Tb8Y5InN7 in Amm2 by ML-r2SCAN+rVV10 (remark: 4f levels left out) -> estimated energy band gap 0.00 eV
Bi2 I4 Pt3 in P-62m, #189 by ML-r²SCAN -> estimated energy band gap 0.00 eV